Approximate values from a learned model for known or invented materials (not simulated directly):

ML-r2SCAN+rVV10 with HSE06 band edges run on Ru(0001) coating on YVO4(110) (zircon type) finished: barrier height ΦBn = 0.52 eV
ML-DFT-HSE06 run on PbTe in Fm-3m, Sb on Pb's site (remark: further charges may be stable) finished: ε(1+/0) − Ev = 1.04 eV
ML-DFT-r2SCAN run on K2Th2TaV3O15 in P-1, triclinic finished: high-frequency dielectric constant ε∞ = 3.72
ML-RPBE run on (101)-oriented La3Al3Si surface in Imm2, orthorhombic finished: H adsorption energy (RPBE) = -0.66 eV
ML-r2SCAN+rVV10 with HSE06 band edges run on monoclinic HfO2(111)/Ca4P2O(001) finished: VBM of HfO2 relative to Ca4P2O = -3.39 eV
ML-r2SCAN+rVV10 run on C5H16CrN2O4 in P-1, triclinic finished: rigidity modulus = 6.9 GPa
ML-DFT-r2SCAN run on Ti5ScCo4 in P4/mmm, tetragonal finished: predicted band gap Eg = 0.00 eV
ML-r2SCAN+U and HSE06 run on MnVAg2O7 in P21 finished: high-frequency dielectric constant ε∞ = 5.72
ML-r2SCAN+rVV10 run on Ta2O5–La2O3–TiO2–GeO2 glass (21 mol% Ta2O5, 18.9 mol% La2O3, 36.4 mol% TiO2, 23.8 mol% GeO2) (remark: a learned potential made the glass) finished: ΔE_form = -3.12 eV/atom
ML-r2SCAN+rVV10 run on (001)-oriented Co2Zn2Al surface in I4/mmm, tetragonal finished: γ_surf = 1.23 J m-2
ML-DFT-r2SCAN run on Ba8NiCu2 in C2/m, monoclinic finished: ħω_p = 1.53 eV
ML-DFT-HSE06 run on C18H10FeP6Ge in Pnnm finished: predicted band gap Eg = 2.99 eV
ML-r2SCAN+rVV10 with HSE06 band edges run on TiAl(101) on La-ended La2SiO5(010) (X1 oxyorthosilicate structure) finished: barrier height ΦBn = 1.69 eV
ML-r2SCAN+D4 run on (11-20)-oriented Zn2(BO3)Cl surface in R-3c, rhombohedral finished: ionization potential (IP) = 7.31 eV
ML-DFT-r2SCAN run on a-SiO2/(Nb,Ge)Ox/a-HfO2 (Nb:Ge = 50:50 in the interlayer) (remark: a learned potential made the glass; this method failed a lab check; the HfO2 is largely crystalline) finished: change in threshold voltage = -0.146 V
ML-DFT-r2SCAN run on Hf6PdAs2 in P-62m finished: E_f = -0.74 eV/atom
ML-r2SCAN+rVV10 run on Bi2RuO7 in C2/c, monoclinic finished: bulk modulus K = 73 GPa
ML-HSE06 + SOC run on LiCu2PS4 in P63/mmc, hexagonal finished: hole effective mass mh* = 1.04 m_0
ML-DFT-r2SCAN run on (110)-oriented CuPtAsS2 surface in Cmc21, orthorhombic finished: γ_surf = 0.66 J m-2
ML-r2SCAN+rVV10 with HSE06 band edges run on Sr(10-10) contact on Sr3SiO(010) (remark: this method failed a lab check) finished: barrier height ΦBn = 0.41 eV
ML-r2SCAN+rVV10 run on monolayer PtSe2/Os(10-10) finished: work of adhesion W_adh for rigid separation = 2.44 J m-2
ML-DFT-r2SCAN run on Si0.61Y0.39O1.2N0.4 glass (remark: a learned potential made the glass) finished: dielectric constant κ (static) = 10.9
ML-r2SCAN+rVV10 with HSE06 band edges run on R-3 CrCl3(0001) on R-3c Al2O3(0001) finished: VBM of CrCl3 relative to Al2O3 = -1.32 eV
ML-DFT-r2SCAN run on Al4C3 in R-3c, rhombohedral (remark: without LO-TO splitting) finished: highest phonon wavenumber at q = 0 (without LO–TO splitting) = 820 cm-1